Rough figures, taken from calculations and perturbed at random

[approximate HSE06] hafnon (HfSiO4), defect pair of fluorine at the oxygen position and lanthanum at the hafnium position (F_O–La_Hf): E_bind for F_O^• + La_Hf′ → (F_O–La_Hf)^× (positive = bound) = 0.49 eV
[approximate HSE06] HfZrO4 (Pc), defect pair of lanthanum at the hafnium position and strontium at the hafnium position (La_Hf–Sr_Hf), alloy in an ordered configuration: E_bind for La_Hf^× + Sr_Hf^× → (La_Hf–Sr_Hf)^× (positive = bound) = 0.33 eV
[approximate HSE06] monoclinic HfO2, defect pair of fluorine at the oxygen position and niobium at the hafnium position (F_O–Nb_Hf): E_bind for EF = Ev + Eg/2 (positive = bound) = -0.39 eV
[approximate HSE06] bixbyite In2O3, defect pair of gallium at the indium position and gallium at the indium position (Ga_In–Ga_In): E_bind for neutral defects (positive = bound) = -0.26 eV
[approximate HSE06] diamond cubic Si (Fd-3m), defect pair of arsenic on a lattice site and sulfur on a lattice site (As_Si–S_Si): E_bind for neutral defects (positive = bound) = 1.37 eV
[approximate HSE06] β-Si3N4 (P63/m), C on Si's site next to Hf on Si's site: E_bind for C_Si^• + Hf_Si^× → (C_Si–Hf_Si)^• (positive = bound) = 0.76 eV
[approximate HSE06] wurtzite GaN (P6_3mc), defect pair of fluorine at the nitrogen position and scandium at the gallium position (F_N–Sc_Ga): E_bind for F_N^× + Sc_Ga^× → (F_N–Sc_Ga)^× (positive = bound) = 0.37 eV
[approximate HSE06] monoclinic ZrO2 (P2_1/c), defect pair of calcium at the zirconium position and silicon at the zirconium position (Ca_Zr–Si_Zr) (remark: the host may rearrange around Ca_Zr–Si_Zr(0); the host may rearrange around Ca_Zr(0)): E_bind for Fermi level at the host's own trapped hole's level (positive = bound) = 0.63 eV